Output of a DFT surrogate for materials that may not exist

[ML-r2SCAN meta-GGA] V4PtAs (space group I422): reflectance at 450 nm = 56.2 %
[ML-r2SCAN meta-GGA] AgIr4Si8 (space group C2/m, #12): reflectance at 450 nm = 39.3 %
[ML-r2SCAN meta-GGA] Ti2Fe3NiP8 (space group I4/mmm): reflectance at 450 nm = 46.9 %
[ML-r2SCAN meta-GGA] LaIr3BAs (space group Cmcm, #63): reflectance at 450 nm = 46.2 %
[ML-r2SCAN meta-GGA] Sc18InAs4P6 (space group P-62m): reflectance at 450 nm = 36.8 %
[ML-r2SCAN meta-GGA] CuIr5Si (space group P-6m2, #187): reflectance at 450 nm = 60.8 %
[ML-r2SCAN meta-GGA] Hf2LaB2 (space group C2/m, #12): reflectance at 450 nm = 45.3 %
[ML-r2SCAN meta-GGA] Fe2PdAg (space group R-3m, #166): reflectance at 450 nm = 52.4 %
[ML-r2SCAN meta-GGA] Mg4Ni2AlGe (space group P-6m2, #187): reflectance at 450 nm = 52.6 %
[ML-r2SCAN+rVV10] CaZnSe2 (space group P4/mmm, #123): reflectance at 450 nm = 26.2 %
[ML-r2SCAN meta-GGA] HfRh6Sn6 (space group C2/m): reflectance at 450 nm = 46.1 %
[ML-r2SCAN+rVV10] Y4GeS3 (space group R-3m, #166): reflectance at 450 nm = 29.0 %
[ML-r2SCAN meta-GGA] TaNb5Ir6 (space group Immm, #71): reflectance at 450 nm = 59.1 %
[ML-r2SCAN meta-GGA] MnCo7Pd2Pt2 (space group P-3m1, #164): reflectance at 450 nm = 60.3 %
[ML-r2SCAN meta-GGA] Mg5Zn2Al (space group P63/mmc): reflectance at 450 nm = 82.2 %
[ML-r2SCAN meta-GGA] LaPtTe3 (space group Cmcm): reflectance at 450 nm = 40.0 %
[ML-r2SCAN meta-GGA] AgFe6Ga8 (space group R-3, #148): reflectance at 450 nm = 49.4 %
[ML-r2SCAN meta-GGA] Zr6Pd7Ga16 (space group P312, #149): reflectance at 450 nm = 52.1 %
[ML-r2SCAN meta-GGA] Sc6RuZn2 (space group P-62m, #189): reflectance at 450 nm = 45.4 %
[ML-r2SCAN meta-GGA] Si3Al8 (space group C2/m, #12): reflectance at 450 nm = 87.2 %
[ML-r2SCAN meta-GGA] Ta2Cr3La (space group P63/mmc, #194): reflectance at 450 nm = 56.4 %
[ML-r2SCAN meta-GGA] V12RhSn3 (space group Pmmm, #47): reflectance at 450 nm = 56.6 %
[ML-r2SCAN meta-GGA] LaYNi4Sn2P2 (space group Cmm2): reflectance at 450 nm = 43.4 %
[ML-r2SCAN meta-GGA] Ta2LiB2 (space group P4/mnc, #128): reflectance at 450 nm = 43.6 %